Approximate values from a learned model:

[ML-r2SCAN+rVV10] Re(0001) on Sr-ended SrZrO3(101) (orthorhombic perovskite structure) (remark: this method failed a lab check): work of separation = 1.08 J/m2